Surrogate-model predictions for possibly hypothetical materials.

[ML-HSE06] amorphous 65.8SiO2–16.1Ta2O5–9.4Al2O3–8.7Sc2O3 (mol%) (remark: a learned potential made the glass): estimated gap with tail states = 5.16 eV
[ML-r²SCAN] AgPd2Ba (R-3m): shear modulus = 26.0 GPa
[ML-r²SCAN] HgSrO2 (R-3m): estimated band gap = 2.97 eV
[ML-r²SCAN] Sr4Ca4Ti3Si5O24 (I41/a), (110) surface: surface energy = 1.33 J/m²
[ML-r²SCAN and r²SCAN+rVV10] CuAl3Rb4P3S11 (P2_1/m): static dielectric constant = 6.9
[ML-HSE06] Ba8Fe10O5(BO3)12 (P-1), O vacancy (remark: further charges may be stable): transition level above valence band (0/-1) = 3.59 eV
[ML-r²SCAN] fcc Al, single chromium impurity atom: heat of solution from its element = -0.38 eV
[ML-r²SCAN with HSE06's shift] amorphous Ba0.74P0.22Mg0.04O1.33 (remark: a learned potential made the glass; this method failed a lab check): estimated Tauc gap = 4.50 eV